Surrogate-model predictions

Within ML-estimated HSE06, a gallium–fluorine defect pair (Ga<sub>La</sub>–F<sub>O</sub>) in hexagonal lanthanum oxide (No. 164) is found to have an E<sub>bind</sub> (neutral pair from neutral constituents, energy cost of separating the pair) of 0.73 eV. A copper–carbon defect pair (Cu<sub>i</sub>–C<sub>Al</sub>) in α-alumina (No. 167) was studied in ML-HSE06, where its E<sub>bind</sub> ((C<sub>Al</sub>–Cu<sub>i</sub>)<sup>0</sup> formed from C<sub>Al</sub><sup>-</sup> + Cu<sub>i</sub><sup>+</sup>, energy cost of separating the pair) equals 2.8 eV. Within ML-predicted HSE06, a zirconium–magnesium defect pair (Zr<sub>Y</sub>–Mg<sub>Y</sub>) in bixbyite yttrium oxide is found to have an E<sub>bind</sub> ((Mg<sub>Y</sub>–Zr<sub>Y</sub>)<sup>-</sup> formed from Mg<sub>Y</sub><sup>-</sup> + Zr<sub>Y</sub><sup>0</sup>, energy cost of separating the pair) of 0.15 eV. Pt on Si's site next to interstitial Si in diamond cubic Si (Fd-3m) was studied in ML-HSE06 (remark: shallow levels aren't counted), where its trap level E<sub>t</sub> − E<sub>v</sub> (+/0) equals 0.42 eV. Within ML-estimated r2SCAN, interstitial ruthenium (Ru<sub>i</sub>) diffusion in indium phosphide (InP) (No. 216) (zinc-blende, charge state +2) is found to have a migration barrier of 1.37 eV. Ca on Al's site next to Ta on Al's site in wurtzite AlN (P63mc) was studied in surrogate HSE06 (remark: shallow levels aren't counted), where its trap level E<sub>t</sub> − E<sub>v</sub> (2+/+) equals 0.19 eV. Within ML-HSE06, a phosphorus–nitrogen defect pair (P<sub>O</sub>–N<sub>O</sub>) in ceria (CeO<sub>2</sub>) (No. 225) (remark: shallow levels aren't counted) is found to have a trap depth E<sub>c</sub> − E<sub>t</sub> (0/2−) of 0.85 eV. Within estimated r2SCAN, interstitial chromium (Cr<sub>i</sub>) diffusion in gallium oxide (Ga<sub>2</sub>O<sub>3</sub>) (No. 12) (β-phase, charge state +4) is found to have a migration barrier of 1.16 eV.